Estimated by a model fitted to DFT

Task: estimate the ML-estimated r²SCAN+rVV10 result for a W(111) [Im-3m]/orthorhombic TiGe₂(001) junction.
Answer: work of separation per unit area 4.1 J/m²

Q: What does ML-estimated r²SCAN+rVV10 give for a tetragonal YSi₂(001)/SiC(100) [F-43m] junction (remark: this method failed a lab check: work of separation)?
A: The work of separation per unit area is 3.9 J/m².

Task: estimate the ML-estimated r²SCAN+rVV10 result for a hexagonal TaSi₂(0001)/cubic HoAs(100) junction.
Answer: work of separation per unit area 2 J/m²

Task: estimate the ML-estimated r²SCAN+rVV10 result for I4/mmm Pt2Si(112) on P-4m2 Si3Ge(112) [diamond structure (110)] (remark: this method failed a lab check: work of separation).
Answer: work of separation per unit area 2.9 J/m²

Q: What does ML-estimated r²SCAN+rVV10 give for a cubic TmTl(111)/hexagonal YCu₅(0001) junction?
A: The work of separation per unit area is 2.8 J/m².

Q: What does ML-estimated r²SCAN+rVV10 give for a hexagonal AuSn(10-10)/hexagonal La(0001) junction?
A: The work of separation per unit area is 2.7 J/m².

Q: What does ML-estimated r²SCAN+rVV10 give for a cubic HfIr₃(111)/orthorhombic Cu₂GeTe₃(121) junction?
A: The work of separation per unit area is 2.8 J/m².

Q: What does ML-estimated r²SCAN+rVV10 give for a cubic Nb₃Pt(111)/orthorhombic AgCu₂PS₄(010) junction (remark: this method failed a lab check: work of separation)?
A: The work of separation per unit area is 3.4 J/m².

Q: What does ML-estimated r²SCAN+rVV10 give for a tetragonal In(001)/cubic Cu₃Au(100) junction?
A: The work of separation per unit area is 2.3 J/m².

Task: estimate the ML-estimated r²SCAN+rVV10 result for Fm-3m GeTe(110) on Fm-3m LiI(110).
Answer: work of separation per unit area 0.5 J/m²

Q: What does ML-estimated r²SCAN+rVV10 give for a cubic Mo₃Si(110)/HfO₂(110) [Pca2₁] junction (remark: this method failed a lab check: work of separation)?
A: The work of separation per unit area is 2.5 J/m².

Q: What does ML-estimated r²SCAN+rVV10 give for a cubic Co(100)/rhombohedral BaTiF₆(11-20) junction (remark: this method failed a lab check: work of separation)?
A: The work of separation per unit area is 0.4 J/m².

Q: What does ML-estimated r²SCAN+rVV10 give for P6/mmm TiB2(10-12) on Pm-3m PbTiO3(100) (remark: this method failed a lab check: work of separation)?
A: The work of separation per unit area is 2.7 J/m².

Task: estimate the ML-estimated r²SCAN+rVV10 result for a hexagonal Zr(0001)/tetragonal Ti₄O₅(001) junction.
Answer: work of separation per unit area 3.1 J/m²

Task: estimate the ML-estimated r²SCAN+rVV10 result for a rhombohedral MgB₉N(0001)/cubic Si(100) junction.
Answer: work of separation per unit area 2.5 J/m²

Q: What does ML-estimated r²SCAN+rVV10 give for a cubic TmNiSb(100)/cubic KCl(100) junction?
A: The work of separation per unit area is 0.7 J/m².

Task: estimate the ML-estimated r²SCAN+rVV10 result for I41md TaP(103) on Pnma NiGe(101).
Answer: work of separation per unit area 3.1 J/m²

Q: What does ML-estimated r²SCAN+rVV10 give for P-43m Cu3TaSe4(100) on F-43m GaAs(100)?
A: The work of separation per unit area is 1 J/m².

Q: What does ML-estimated r²SCAN+rVV10 give for a rhombohedral AlF₃(01-12)/cubic BeS(100) junction?
A: The work of separation per unit area is 1.5 J/m².

Task: estimate the ML-estimated r²SCAN+rVV10 result for Im-3m V(110) on Im-3m Fe(111).
Answer: work of separation per unit area 5.4 J/m²

Task: estimate the ML-estimated r²SCAN+rVV10 result for a cubic Ni(100)/cubic HoS(100) junction.
Answer: work of separation per unit area 2.3 J/m²

Task: estimate the ML-estimated r²SCAN+rVV10 result for a cubic Co₂MnSn(100)/orthorhombic FeAl₃Si₂(001) junction.
Answer: work of separation per unit area 4.6 J/m²

Q: What does ML-estimated r²SCAN+rVV10 give for P4/nmm ZrSiS(001) on Pca21 HfO2(110) (remark: this method failed a lab check: work of separation)?
A: The work of separation per unit area is 0.6 J/m².

Task: estimate the ML-estimated r²SCAN+rVV10 result for Cu₃Au(111)/BaWO₄(001) (remark: this method failed a lab check: a work of adhesion's change between two substrates).
Answer: interface separation energy 0.6 J/m²

Q: What does ML-estimated r²SCAN+rVV10 give for Pm-3n Cr3Si(100) on P4/mmm MnAl(001)?
A: The work of separation per unit area is 5 J/m².

Q: What does ML-estimated r²SCAN+rVV10 give for an orthorhombic GdAlO₃(100)/cubic GaSb(110) junction?
A: The work of separation per unit area is 0.5 J/m².

Q: What does ML-estimated r²SCAN+rVV10 give for Fm-3m TaC(100) on P-6m2 LiPd(10-10)?
A: The work of separation per unit area is 2.4 J/m².

Task: estimate the ML-estimated r²SCAN+rVV10 result for a TiO₂(101) [P4₂/mnm]/hexagonal BeO(0001)A junction.
Answer: work of separation per unit area 3.1 J/m²

Task: estimate the ML-estimated r²SCAN+rVV10 result for a tetragonal TaNi₂(001)/hexagonal Re(10-10) junction.
Answer: work of separation per unit area 5.1 J/m²

Q: What does ML-estimated r²SCAN+rVV10 give for an orthorhombic SrSn(001)/hexagonal Mg(0001) junction?
A: The work of separation per unit area is 1 J/m².

Q: What does ML-estimated r²SCAN+rVV10 give for a cubic Mo₃Si(111)/W(100) [Pm-3n] junction?
A: The work of separation per unit area is 5.6 J/m².

Task: estimate the ML-estimated r²SCAN+rVV10 result for a cubic Ra(110)/trigonal Mg₃Nb₆O₁₁(11-20) junction (remark: this method failed a lab check: work of separation).
Answer: work of separation per unit area 1.5 J/m²